Crystal, Symmetry, Theory, Remark, top zone-centre optical mode [cm-1]
NaAg3Th2O6, C2/m, ML-r²SCAN+U, without LO-TO splitting, 635
mercury vanadium oxide (HgV3O9), Cc, ML-DFT (r2SCAN), without LO-TO splitting, 1036
KICl4, I4/mcm, ML-r²SCAN+rVV10, without LO-TO splitting, 291
SrLi3LuNb2O9, P-1, ML-r²SCANh, without LO-TO splitting, 836
Cs2GaAsO4, R3m, ML-DFT (r2SCAN), without LO-TO splitting, 826
HgLa2SbO6, R3, ML-r²SCAN+U, without LO-TO splitting, 618
Li4Cd2P2Se, P-3m1, ML-r²SCAN+rVV10, without LO-TO splitting, 403
Fr3As2Cl9, Pnma, ML-r²SCAN+rVV10, without LO-TO splitting, 316
HfV2Ag2GeO10, C2/c, ML-DFT (r2SCAN), without LO-TO splitting, 941
Ca4ZnCoSi4O14, P-4, ML-r²SCAN+U, without LO-TO splitting, 1028
magnesium indium gallium telluride (Mg3In2Ga4Te12), Cmm2, ML-DFT (r2SCAN), without LO-TO splitting, 276
lithium strontium chromium selenide (Li2SrCr2Se5), P1, ML-DFT (r2SCAN), without LO-TO splitting, 351